Values estimated by a neural network (not calculations):

Formula & Space group & Case & Functional & Activation energy for migration [eV] \\
\hline
SrCO3 & Pnma & Sr migration by the vacancy mechanism, charge: 2, path: the easiest & ML-HSE06 on a learned potential's paths & 1.32 \\
CaTiS3 & R-3 & Ca migration by the vacancy mechanism, charge: 2, path: the easiest & ML-r2SCAN on a learned potential's paths & 0.80 \\
bismuth gallium oxide (BiGaO₃) & #167 & migration of the gallium vacancy, ion charge: 2, path: the easiest & ML-HSE06 on a learned potential's paths & 2.35 \\
intermetallic Y₇Rh₃ & #186 & migration of the yttrium vacancy, path: the easiest & ML-r2SCAN on a learned potential's paths & 0.57 \\
Fe₂SbAs & #115 & arsenic interstitial migration, path: the easiest & ML-r2SCAN+rVV10 on a learned potential's paths & 0.59 \\
barium indium gallium oxide (Ba₂InGaO₅) & #194 & migration of the barium vacancy, ion charge: 2, path: the easiest & ML-HSE06 on a learned potential's paths & 1.68 \\
Ba₁₅Sr₆Sn₆Sb₁₈As₄ & #18 & antimony interstitial migration, path: the easiest & ML-r2SCAN+rVV10 on a learned potential's paths & 0.59 \\
zirconium iron carbide (Zr₃FeC) & #63 & migration of the carbon vacancy, path: the easiest & ML-r2SCAN on a learned potential's paths & 2.37 \\
GdGaO3 & Pc & Gd migration by the vacancy mechanism, charge: 3, path: the easiest & ML-r2SCAN on a learned potential's paths & 3.46 \\
Ra3Ti2O7 & I4/mmm & Ra migration by the interstitial mechanism, charge: 2, path: the easiest & ML-r2SCAN on a learned potential's paths & 0.75 \\
zinc difluoride & #136 & fluorine interstitial migration, ion charge: -1, path: the easiest & ML-HSE06 on a learned potential's paths & 0.05 \\
Sr₄Co₂Si₄Se₇O₇ & #113 & migration of the strontium vacancy, ion charge: 2, path: the easiest & ML-HSE06 on a learned potential's paths & 1.26 \\
strontium calcium lutetium oxide (SrCaLu₂O₅) & #11 & migration of the lutetium vacancy, ion charge: 2, path: the easiest & ML-r2SCAN on a learned potential's paths & 2.25 \\
Ba2SiSe5 & Cm & Se migration by the interstitial mechanism, path: the easiest & ML-HSE06 on a learned potential's paths & 0.44 \\
scandium bismuth selenide (Sc₆BiSe₄) & #63 & selenium interstitial migration, path: the easiest & ML-r2SCAN on a learned potential's paths & 1.01 \\
intermetallic HfV₂ & #227 & vanadium interstitial migration, path: the easiest & ML-r2SCAN on a learned potential's paths & 0.24 \\